crystal  space group  system  functional  remark  result
GeTe (germanium telluride)  R3m, #160  N substituting for Te  ML-HSE06 hybrid DFT  further charges may be stable  acceptor ionization energy (0/−) 0.00 eV
BaTi4O9  Pmmn  interstitial H  ML-r²SCAN with HSE06 band edges  further charges may be stable  acceptor ionization energy (0/−) 4.14 eV
Fe(110) on SrMoO4(112) (scheelite structure)  -  -  ML-r²SCAN+rVV10 with HSE06 band edges  -  barrier height Φ_Bn 0.84 eV
LaMg2Mn  Cmcm, #63  (010) facet  ML-BEEF-vdW, on RPBE's structures  -  E_ads(H) from BEEF-vdW -0.52 eV
Ba4MnZnAg3Au4  Immm, #71  neutral Ag-site vacancy, silver-rich environment  ML-r2SCAN meta-GGA  -  defect formation energy 0.47 eV
La6Er6MgAgBiAu  I4/mmm, #139  -  ML-r2SCAN meta-GGA  -  ω_p 2.31 eV
amorphous Ta44Si42Al14 oxynitride with 13% N  -  -  an ML model of a learned potential  -  density (d) 4.68 g/cc
amorphous iron-phosphorus (66 at.% Fe and 34 at.% P)  -  -  ML-r2SCAN meta-GGA  a learned potential made the glass  mass per unit volume 6.69 g/cc
SrWO4  P21/c  (001) surface  ML-r2SCAN meta-GGA  -  ionisation energy 6.80 eV
Zn2AuInS4  I-42m, #121  (112) facet  ML-r²SCAN+D4  -  ionisation energy 5.84 eV
Li4YNp3O12  Im-3m, #229  -  ML-HSE06 hybrid DFT  -  predicted energy band gap 2.98 eV
PtTiS4  P3m1, #156  -  ML-r2SCAN meta-GGA  -  isotropic average of the lattice thermal conductivity tensor at 300 K without isotopic disorder (phonon Boltzmann equation, r2SCAN meta-GGA) 20.6 W/(m·K)
largely disordered PtTc–HfO2 interface, with 7 O/nm² at the interface  -  -  ML-r2SCAN meta-GGA  a learned potential made the glass  unrelaxed W_ad 2.51 J/m²
Ti12In3Fe4Pt8  R3  -  ML-r2SCAN meta-GGA  -  shear elastic modulus 62 GPa
Ta3Sn on amorphous Al2O3  -  -  ML-r2SCAN meta-GGA  a learned potential made the glass; this method failed a lab check  effective work function (EWF) 4.21 eV
cubic Ag(111) on a monoclinic CuNbO3(021) substrate  -  -  ML-r²SCAN+rVV10  this method failed a lab check  work of separation 0.82 J/m²
Cu(111) on Mo2C(101) (ζ-Fe2N structure)  -  -  ML-r²SCAN+rVV10  this method failed a lab check  work of separation 3.29 J/m²
RhSb/SiGe(001) Schottky contact  -  -  ML-r²SCAN with HSE06 band edges  this method failed a lab check  barrier height Φ_Bn 0.79 eV
Cd3(SeO3)2Cl2  C2/m, #12  -  ML-r²SCAN+D4  without LO-TO splitting  highest phonon wavenumber at q = 0 (without LO–TO splitting) 844 1/cm
HfSi2/β-Ga2O3(100) Schottky contact  -  -  ML-r²SCAN with HSE06 band edges  this method failed a lab check  barrier height Φ_Bn 0.10 eV
DyRh2B2  I4/mmm  -  ML-r2SCAN meta-GGA  -  ρ(300 K) 15.7 micro-ohm cm
NbAl3/Si(111) Schottky contact, with interfacial Mg  -  -  ML-r²SCAN with HSE06 band edges  this method failed a lab check  barrier height Φ_Bn 0.47 eV
AgScSnSeS2  Cmcm, #63  -  ML-r2SCAN meta-GGA  -  high-frequency dielectric constant ε_∞ 10.8
Mg3Ru2  P2/c, #13  -  ML-r2SCAN meta-GGA  -  bulk modulus 86 GPa